Surrogate-model predictions

We ran estimated r2SCAN+rVV10 on I4/mmm Ba2ZnN2(110) on F-43m CdS(110) and found that its work of interfacial separation is 0.9 J/m².
We ran estimated r2SCAN+rVV10 on P63/mmc TaS2(0001) on R-3m KNdS2(10-14) (remark: this method failed a lab check: work of separation) and found that its work of interfacial separation is 0.52 J/m².
When tetragonal BiOCl(001) with a cubic LaRu2(111) overlayer is calculated with estimated r2SCAN+rVV10 (remark: this method failed a lab check: work of separation), the work of interfacial separation is 0.92 J/m².
We ran estimated r2SCAN+rVV10 on orthorhombic FeP2(001) with a rhombohedral Al6Ge5(10-11) overlayer and found that its work of interfacial separation is 2.33 J/m².
We ran estimated r2SCAN+rVV10 on Fd-3m NdPt2(110) on P213 OsSi(110) (remark: this method failed a lab check: work of separation) and found that its work of interfacial separation is 3.58 J/m².
When rhombohedral RbDyO2(10-11) with a hexagonal Mg(0001) overlayer is calculated with estimated r2SCAN+rVV10 (remark: this method failed a lab check: work of separation), the work of interfacial separation is 0.31 J/m².
When orthorhombic LaRh(010) with a L21 Co2FeAl(110) overlayer is calculated with estimated r2SCAN+rVV10, the work of interfacial separation is 2.59 J/m².
When Im-3m Na(111) on R-3 MgTiO3(0001) is calculated with estimated r2SCAN+rVV10 (remark: this method failed a lab check: work of separation), the work of interfacial separation is 1.08 J/m².
When cubic PbSe(110) with a cubic SrCl2(111) overlayer is calculated with estimated r2SCAN+rVV10, the work of interfacial separation is 0.3 J/m².
When cubic AcH2(110) with a rhombohedral PdCoO2(0001) overlayer is calculated with estimated r2SCAN+rVV10, the work of interfacial separation is 3.93 J/m².
We ran estimated r2SCAN+rVV10 on Fm-3m Rh(111) on Pm-3m NbRh3(100) and found that its work of interfacial separation is 5.48 J/m².
We ran estimated r2SCAN+rVV10 on tetragonal ZnCN2(110) with a hexagonal Cr2AlC(10-10) overlayer (remark: this method failed a lab check: work of separation) and found that its work of interfacial separation is 0.99 J/m².
We ran estimated r2SCAN+rVV10 on orthorhombic BaPdS2(010) with a hexagonal V2AlC(10-10) overlayer (remark: this method failed a lab check: work of separation) and found that its work of interfacial separation is 1.09 J/m².
We ran estimated r2SCAN+rVV10 on tetragonal HfO2(100) with an antiperovskite Ti3AlN(110) overlayer (remark: this method failed a lab check: work of separation) and found that its work of interfacial separation is 2.65 J/m².
We ran estimated r2SCAN+rVV10 on tetragonal MnIr(112) with a cubic ZrMo2(100) overlayer and found that its work of interfacial separation is 4.68 J/m².
When orthorhombic SrZnO2(101) with a tetragonal CuAu(110) overlayer is calculated with estimated r2SCAN+rVV10 (remark: this method failed a lab check: work of separation), the work of interfacial separation is 1.22 J/m².
When rhombohedral ZnTiO3(10-14) with an orthorhombic Si2N2O(110) overlayer is calculated with estimated r2SCAN+rVV10, the work of interfacial separation is 1.73 J/m².
We ran estimated r2SCAN+rVV10 on fcc Ag(100) with a tetragonal ZrAl3(101) overlayer and found that its work of interfacial separation is 2.36 J/m².
When Os(0001) on CaWO4(001) (scheelite structure) is calculated with estimated r2SCAN+rVV10 (remark: this method failed a lab check: a work of adhesion's change between two substrates), the work of separation (WoS) is 0.87 J/m².
When cubic NbC(100) with a tetragonal Ta4N5(001) overlayer is calculated with estimated r2SCAN+rVV10, the work of interfacial separation is 2.47 J/m².
When a film of Mg(0001) on CrB-structured YSi(111) is calculated with estimated r2SCAN+rVV10 (remark: this method has passed no lab check, and failed one on pairs that react), the work of separation (WoS) is 1.35 J/m².
When monoclinic ZrSe3(001) with a cubic ScAuSn(110) overlayer is calculated with estimated r2SCAN+rVV10, the work of interfacial separation is 1.21 J/m².
When Fm-3m Ir(100) on R-3m SrNiF6(10-10) is calculated with estimated r2SCAN+rVV10 (remark: this method failed a lab check: work of separation), the work of interfacial separation is 1.43 J/m².
When Pnma SrZrO3(010) on R-3m CuCrO2(1-102) is calculated with estimated r2SCAN+rVV10, the work of interfacial separation is 1.79 J/m².